Estimates, from a fitted model

ML-estimated Poisson's ratio ν:
Al₃PtF₁₃, 0.17
Cr₅B₂H, 0.22
Cu₂Ga₀.₀₂Ge₀.₉₈Se₃ (space group Imm2, orthorhombic), 0.28
Li₃ZnB₂, 0.20
Ti₂SiC₀.₂N₀.₈, 0.22
Al0.32Ga0.48Co6.32W0.88, 0.30
HfTiAsC, 0.24
K₀.₉₄Ce₀.₀₆, 0.35